Surrogate-model predictions

## baddeleyite-type HfO2, Ba on Hf's site next to Sr on Hf's site
ML-estimated HSE06 results
binding energy at E_F = the host's own trapped hole's level: 0.34 eV

## α-Al2O3, interstitial Li in the first coordination shell of N on the O sublattice
ML-estimated HSE06 results
binding energy (positive if they attract) (N_O(-1) + Li_i(+1) → N_O–Li_i(0)): 0.78 eV

## 4H-SiC, interstitial Cr beside K replacing a Si atom
surrogate HSE06 results
remark: shallow levels aren't counted
-1/-2 transition level relative to the CBM (downward): 0.54 eV